junction between AlAsP (P content 68.75%) and GaAs on a (001) GaAs substrate by ML-HSE06 with spin–orbit coupling (remark: this method failed a lab check) => valence band offset ΔEv (positive if lower in GaAs) -0.80 eV